Estimated by a model fitted to DFT

Q: What does ML-predicted r2SCAN+rVV10 give for a film of cubic SrPd₂(110) on cubic ScNiBi(110) (remark: this method failed a lab check: work of separation)?
A: The work of separation per unit area is 2.22 J/m^2.

Task: estimate the ML-predicted r2SCAN+rVV10 result for a film of hexagonal Ru(0001) on cubic K₂PtCl₆(111) (remark: this method failed a lab check: work of separation).
Answer: work of separation per unit area 0.93 J/m^2

Q: What does ML-predicted r2SCAN+rVV10 give for a film of hexagonal Sr(101̄1) on cubic TiRu(110)?
A: The work of separation per unit area is 2.1 J/m^2.

Q: What does ML-predicted r2SCAN+rVV10 give for a film of orthorhombic ScAlN₂(100) [wurtzite (11-20)] on δ-ZnCl₂(110)?
A: The work of separation per unit area is 1.27 J/m^2.

Q: What does ML-predicted r2SCAN+rVV10 give for Rh(001) on Ta2B(101) (CuAl2 structure) (remark: this method has passed no lab check, and failed one on pairs that react)?
A: The interface separation energy is 5.7 J/m^2.

Task: estimate the ML-predicted r2SCAN+rVV10 result for a film of orthorhombic ScAlN₂(110) [wurtzite (10-10)] on tetragonal InGaP₂(100) [zincblende (110)].
Answer: work of separation per unit area 1.04 J/m^2

Task: estimate the ML-predicted r2SCAN+rVV10 result for a film of tetragonal Ta₄N₅(001) on cubic TiC(100).
Answer: work of separation per unit area 2.58 J/m^2

Q: What does ML-predicted r2SCAN+rVV10 give for a film of tetragonal MoO₂(101) on cubic Sc₃InN(110)?
A: The work of separation per unit area is 3.32 J/m^2.

Task: estimate the ML-predicted r2SCAN+rVV10 result for a film of tetragonal Ta₃B₂(110) on trigonal TiTe₂(0001).
Answer: work of separation per unit area 1.83 J/m^2

Task: estimate the ML-predicted r2SCAN+rVV10 result for a film of fcc Co(100) on rhombohedral NiCl₂(0001) (remark: this method failed a lab check: work of separation).
Answer: work of separation per unit area 0.22 J/m^2

Q: What does ML-predicted r2SCAN+rVV10 give for a film of bcc Cs(100) on hexagonal PtSb(101̄0)?
A: The work of separation per unit area is 1.16 J/m^2.

Task: estimate the ML-predicted r2SCAN+rVV10 result for Pa-3 RuTe2(110) on P-4m2 CdZnTe2(100) [zincblende (110)].
Answer: work of separation per unit area 0.8 J/m^2

Task: estimate the ML-predicted r2SCAN+rVV10 result for a film of cubic ZrB₁₂(110) on cubic LaNi₂(110).
Answer: work of separation per unit area 4.41 J/m^2

Task: estimate the ML-predicted r2SCAN+rVV10 result for Ba(110) bonded to TaSi₂(112̄1) (remark: this method has passed no lab check, and failed one on pairs that react).
Answer: interface separation energy 1.85 J/m^2

Task: estimate the ML-predicted r2SCAN+rVV10 result for a film of cubic Ti₂C(100) on tetragonal CaHCl(001) (remark: this method failed a lab check: work of separation).
Answer: work of separation per unit area 0.41 J/m^2

Q: What does ML-predicted r2SCAN+rVV10 give for Fm-3m Al(111) on I4/mmm Pt2Si(100)?
A: The work of separation per unit area is 3.03 J/m^2.

Task: estimate the ML-predicted r2SCAN+rVV10 result for a film of fcc Rh(100) on β-NaN₃(011̄2) (remark: this method failed a lab check: work of separation).
Answer: work of separation per unit area 0.91 J/m^2

Q: What does ML-predicted r2SCAN+rVV10 give for Sr(111) bonded to NbO(110) (remark: this method has passed no lab check, and failed one on pairs that react)?
A: The interface separation energy is 1.88 J/m^2.

Task: estimate the ML-predicted r2SCAN+rVV10 result for Hf(0001) on SiC(11−20) (4H structure) (remark: this method failed its lab check).
Answer: interface separation energy 4.31 J/m^2

Task: estimate the ML-predicted r2SCAN+rVV10 result for a film of cubic K₂Se(111) on paraelectric BaAl₂O₄(0001).
Answer: work of separation per unit area 1.56 J/m^2

Q: What does ML-predicted r2SCAN+rVV10 give for a film of cubic Ir(111) on tetragonal MoSi₂(001)?
A: The work of separation per unit area is 4.69 J/m^2.

Q: What does ML-predicted r2SCAN+rVV10 give for a film of monoclinic Ni₅Ge₃(100) on fluorite-type PtIn₂(110)?
A: The work of separation per unit area is 2.49 J/m^2.

Task: estimate the ML-predicted r2SCAN+rVV10 result for a film of hexagonal Ta₄AlC₃(0001) on orthorhombic Cu₃Ge(100).
Answer: work of separation per unit area 4.04 J/m^2

Q: What does ML-predicted r2SCAN+rVV10 give for Sn(100) bonded to Pt-terminated PtCoO₂(0001) (remark: this method has passed no lab check, and failed one on pairs that react)?
A: The interface separation energy is 4.09 J/m^2.